compound & symmetry & functional & B0 [GPa] \\
\hline
MgYGaO4 & P4122, tetragonal & ML-r²SCAN & 160 \\
Ti6TaV3O22 & Pmmm & ML-r2SCAN+U & 174 \\
V2CTe2 & R-3m & ML-r²SCAN & 42 \\
Zn3Si12Ni8Ag & Pm, monoclinic & ML-r²SCAN & 150 \\
SrAgAs3O9 & P-1, triclinic & ML-r²SCAN & 56 \\
Cs5AuP2 & Amm2 & ML-r2SCAN+rVV10 & 16 \\
Rb2CoAgH6 & P-3m1, trigonal & ML-r²SCAN & 22 \\
Ca3Y7SiNi3Mo2 & Amm2, orthorhombic & ML-r²SCAN & 53 \\
MgYCu2O4 & I4/mmm, tetragonal & ML-r²SCAN & 151 \\
Sr2ScSnSbAu4 & Cmcm, orthorhombic & ML-r2SCAN+rVV10 & 73 \\
CuNiS4 & C2/c, monoclinic & ML-r2SCAN+rVV10 & 38 \\
BaMgNb2Ga2 & P-3m1, trigonal & ML-r²SCAN & 67 \\
Mo2As4W6Se3S19 & Cc, monoclinic & ML-r²SCAN & 30 \\
HfAl2B6 & P6/mmm, hexagonal & ML-r2SCAN+rVV10 & 216 \\
Fe8Ge2Si3 & Pmmn & ML-r²SCAN & 153 \\
Ga9P8N & P31m & ML-r²SCAN & 94 \\